Machine-learning estimates for possibly hypothetical materials (not calculations).

ML-r2SCAN+rVV10 predicts that PbCd3Se2(SeH)4F2 in P2/m, no. 10 has a bulk modulus of 30.6 GPa.
ML-r2SCAN+rVV10 predicts that amorphous Sb22Ge10Se58Te10 (remark: a learned potential made the glass) has a formation energy of -0.14 eV/atom.
ML-DFT-r2SCAN predicts that the (10-12) facet of TlScMo2O8 in P-3m1, no. 164 has a surface energy of 0.32 J/m2.
ML-DFT-r2SCAN predicts that the (1 0 2) facet of Ti2AgSb3 in P-4m2, no. 115 has an adsorption energy of H by r2SCAN of -0.30 eV.
ML-r2SCAN with HSE06's shift predicts that amorphous Al86Ba14 oxide (remark: a learned potential made the glass; this method failed a lab check) has an estimated Tauc gap of 5.65 eV.
ML-r2SCAN+rVV10 predicts that Cu (111) deposited on Bi2O3 (−101) (bismite type) (remark: this method failed a lab check) has a work of separation of 0.80 J/m².
ML-DFT-r2SCAN predicts that Ba2MnAs2 in Ibam, no. 72 has an estimated band gap of 1.02 eV.
ML-DFT-r2SCAN gives a-La0.71P0.21Zr0.08O1.75 (remark: a learned potential made the glass) a static dielectric constant of 20.5.
an ML model of the study of adsorption in HSE06+D4 (starting from r2SCAN's structures) predicts that the (01-13) facet of PdPtSb2 in P-3m1, no. 164 has an adsorption energy of C by HSE06+D4 of 4.29 eV.
ML-DFT-r2SCAN predicts that the (101) surface of Ti3Pd2 in I4/mmm has a work function of 3.67 eV.
ML-r2SCAN+rVV10 with HSE06 band edges predicts that the TiN (110)/single-layer GaS contact (remark: this method failed a lab check) has an electron barrier of 0.87 eV.
ML-DFT-r2SCAN predicts that Zn4Ga7Al in Fm-3m has a shear modulus of 15.1 GPa.
ML-r2SCAN+rVV10 predicts that CrGe2O6 in P4_2/mnm, no. 136 has a mean electron mass of 6.6 m_e.
ML-DFT-r2SCAN gives Gd3(BO3)S3 in P-1 an energy of formation of -2.85 eV/atom.
ML-DFT-r2SCAN predicts that the ZrO2–largely disordered BeZn interface, with 4.5 O/nm² at the interface (remark: a learned potential made the glass; this method failed a lab check) has an effective work function of 3.69 eV.
ML-DFT-r2SCAN predicts that largely disordered Lu on amorphous HfO2 (remark: a learned potential made the glass) has a unrelaxed work of separation of 4.81 J/m².
ML-r2SCAN+rVV10 gives Sc6SnTe5 in C2/m an estimated band gap of 0.00 eV.
ML-r2SCAN+U and HSE06 predicts that InTaVO6 in C2/c, no. 15 has an electronic permittivity of 4.92.
ML-DFT-r2SCAN gives Al in Ta at 900 K a free energy of segregation to grain boundaries of -0.62 eV.
ML-r2SCAN with HSE06 band edges predicts that a Pt2Ge contact on 3C-SiC (100) (remark: this method failed a lab check) has an electron barrier of 0.65 eV.
ML-r2SCAN with HSE06's shift predicts that a-MgAlOxNy (Mg:Al = 51:49, O:N = 61:39) (remark: a learned potential made the glass; this method failed a lab check) has an estimated Tauc gap of 3.54 eV.
ML-DFT-r2SCAN gives the (0 1 0) facet of CdNiSn2Cl6 in C2/c, no. 15 an ionization energy of 6.36 eV.
ML-DFT-r2SCAN predicts that Ba2BiNbO6 in Fm-3m, no. 225 (for T = 300 K) has an isotopically pure lattice thermal conductivity of 2.07 W/(m K).
ML-r2SCAN+rVV10 predicts that Ba10NiAgSbN3 in Cmcm has a bulk modulus of 22.7 GPa.
ML-DD-RSH-CAM predicts that a Te-site vacancy in Sr3TeS2 in P-3m1, no. 164 (remark: further charges may be stable) has a transition level above valence band (+1/0) of 2.55 eV.
ML-DFT-r2SCAN predicts that NbGa3Ni3Pt9 in R3c, no. 161 has an estimated band gap of 0.00 eV.
ML-r2SCAN, over all directions gives Ga2S5 in C2/c, no. 15 a mean electron mass of 0.67 m_e.
ML-DFT-r2SCAN gives W3Ru on amorphous SiO2 (remark: a learned potential made the glass; this method failed a lab check) an effective work function of 4.24 eV.
ML-DFT-r2SCAN predicts that a neutral S-site vacancy in Ag7S4 in P2_12_12, no. 18 (at the S-rich extreme) has a defect formation energy of 0.82 eV.
ML-DFT-HSE06 gives MgMnAsP in R3m an estimated band gap of 0.00 eV.
ML-r2SCAN+rVV10 predicts that Ag2SiS3 in Cmc2_1, no. 36 (for T = 300 K) has an isotopically pure lattice thermal conductivity of 0.50 W/(m K).
ML-DFT-r2SCAN predicts that a-Al0.54Sr0.31Si0.08Ta0.07O1.455 (remark: a learned potential made the glass) has an estimated gap with tail states of 4.11 eV.